All results below come from a machine-learned surrogate that estimates what the named method would give; none is a calculation or measurement. Some random noise has been added.

For the Ca-S pair (Ca(Zn)–S(Se)) in zinc blende ZnSe (F-43m), ML-estimated HSE06 gives the binding energy (neutral pair from neutral constituents, positive means attraction) as about 0.6 eV.
ML-estimated HSE06 | the nearest-neighbour pair of a single B adatom and Co at a site normally held by Te in monolayer MoTe2 | binding energy (energy released when two neutral defects form a neutral pair) | 1.39 eV
Estimated E_bind (neutral defects, isolated defects minus complex) for bismuth on the oxygen site paired with an interstitial carbon atom (Bi_O–C_i) in wurtzite beryllium oxide (ML-estimated HSE06): 2.38 eV.
We consider the sulfur-nitrogen pair ($\mathrm{S_{i}}$–$\mathrm{N_{i}}$) in InGaZnO$_{4}$ (P2/m, ordered alloy phase), for which the ML-estimated HSE06 binding energy (positive if they attract) (between neutral defects) is 3.5 eV.
For a complex of a vacancy on the B sublattice and Al substituting for B in h-BN, the binding energy (positive if they attract) (between neutral defects) at the ML-estimated HSE06 level of theory is 3.0 eV.
Using ML-estimated HSE06, we find that the defect-pair binding energy (all species neutral, positive for attraction) for monolayer MoSe2 with an added Ti atom on top of the layer sitting right next to an extra Mn atom on the monolayer is about 2.5 eV.
With the ML-estimated HSE06 functional, the association energy (positive means attraction) for neutral pair from neutral constituents for Co_Ti-V_O in rutile TiO2 (P42/mnm) works out to 2.5 eV.
With ML-estimated HSE06, the complex binding energy for neutral defects (positive means attraction) for the B–Cu complex (B<sub>Zr</sub>–Cu<sub>i</sub>) in HfZrO<sub>4</sub> (HZO) (Pc, an ordered alloy) is 4.9 eV.
Applied to the N–S complex (N<sub>i</sub>–S<sub>i</sub>) in aluminum nitride (AlN), ML-estimated HSE06 gives the binding energy (positive if they attract) (between neutral defects) as 2.1 eV.
For a system consisting of N_i-Cl_P in gallium phosphide (GaP), the ML-estimated HSE06 association energy (neutral pair from neutral constituents, energy released on pairing) is about 1.87 eV.
